At the ML-r²SCAN level, a Ba3AlN3(10-10) slab (P6_3/m, No. 176) (from the bulk band edges) shows an ionization potential of 2.0 eV.

According to ML-r²SCAN, Ti3TaC4 (R-3m, No. 166) has an estimated energy band gap of 0.0 eV.

According to ML-r2SCAN+rVV10 with HSE06 band edges, an orthorhombic Zr3AlN(010) contact on monoclinic PbTi3O7(001) (remark: this method failed a lab check) has an electron Schottky barrier of 0.5 eV.

At the ML-r²SCAN level, Sc5Si3/ZnS(001) shows an areal energy density of the interface of -0.9 J/m2.

According to ML-HSE06, interstitial Nd in NdMg2B3O8 (R3) (remark: further charges may be stable; 4f levels left out) has a transition level ε(+/0) measured from the VBM of 5.6 eV.

According to ML-r2SCAN+rVV10, Pm-3m Sr3SnO(111) on C2/c Al2Ge2O7(11-1), fit 2 (remark: this method failed a lab check) has a work of separation W_sep of 2.2 J/m2.

According to ML-r2SCAN+rVV10 with HSE06 band edges, Ta on S's site in Au3TaS4 (P-43m) (in the growth that favours it most) (remark: further charges may be stable) has a formation energy ΔEf with the Fermi level at the center of the bandgap of 5.9 eV.

At the ML-r²SCAN level, Zn3BN3 (P2_1/c, No. 14) shows an estimated energy band gap of 1.3 eV.